Surrogate-model predictions

formula & system & functional & remark & transition level below conduction band (+3/+2) [eV] \\
\hline
theta-aluminium oxide & pair made of substitutional Cl on the O site and substitutional Mo on the Al site & ML-estimated hybrid DFT (HSE06) & shallow levels aren't counted & 5.17 \\